Within ML-r2SCAN meta-GGA, Na6(SO4)2BrF [Fm-3m] (at 300 K) is found to have a phonon thermal conductivity of the isotopically pure crystal of 1.27 W/m·K.
Li3ScCu2Rh6 [Immm, orthorhombic] was studied in ML-rev-vdW-DF2, where its E_f equals -0.22 eV atom⁻¹.
an InAsP (P content 62.5%)/InAsP (P content 93.75%) heterostructure, (001) orientation, at the in-plane lattice constant of GaSb was studied in ML-HSE06 with spin–orbit coupling (remark: this method failed a lab check), where its ΔEv (InAs0.375P0.625 relative to InAs0.0625P0.9375) equals 0.07 eV.
Within ML-HSE06 hybrid DFT, silicon incorporated on the vanadium sublattice in Ag3VSe3S [R3m, rhombohedral] (remark: further charges may be stable) is found to have an E(-/0) - E_VBM of 0.21 eV.
The (010) surface of MnPd2Ge3 [Pnma] was studied in ML-r2SCAN meta-GGA, where its WF equals 4.53 eV.
S12H7Cl3 [P-1, triclinic] was studied in ML-r2SCAN+rVV10, where its estimated band gap Eg equals 2.79 eV.
glassy Ge55Hf8Se23Te14 was studied in ML-r2SCAN+rVV10 (remark: a learned potential made the glass), where its modulus of elasticity equals 46.0 GPa.
Within ML-r2SCAN meta-GGA, SrRhIr2Ga4 [R-3m, rhombohedral] is found to have a G-modulus of 54 GPa.